Predictions of a model fitted to DFT for materials that may not exist (not simulated directly)

When ZnCa₂N₂ (I4/mmm) is calculated with ML-DFT-r2SCAN, the shear modulus G is 48.5 GPa.